Machine-learning estimates, not calculations

ML-predicted r2SCAN+rVV10 gives P-3m1 BaMg2Bi2(0001) on R-3m Bi2Se3(0001) a work of interfacial separation of 0.4 J m-2.
ML-predicted r2SCAN+rVV10 predicts that 3C-Ag (100) on a cubic CoGa (110) substrate has a work of interfacial separation of 2.33 J m-2.